Estimates, from a fitted model

Columns: ML-estimated Debye temperature θ_D [K]; ML-estimated volume modulus [GPa]
Co3MgRu: 365, 156
Eu2Pd2Si: 203, 67
Nb6Si4Pb3O23 (space group P-62m, #189): 407, 95
Co2Ru: 492, 229
Ni0.8Pt0.2: 377, 203
Pb0.35Sn0.65Se0.9Te0.1: 194, 47.4
LaRh2C: 275, 145
BaP: 223, 37.3
Ga10.05Sr8Ge8.95Si27: 345, 71
Ge0.98Hf0.02: 332, 70
Nb0.62Te0.38FeSb: 270, 86
Ca4Cu3Si (space group I4/mmm): 271, 37.9
Si3Re2Se3: 334, 95
CdAg2SnSe4 (space group I222, #23): 164, 43.7
SmMnPt2: 210, 128
EuFe2As1.6Sb0.4: 235, 44.3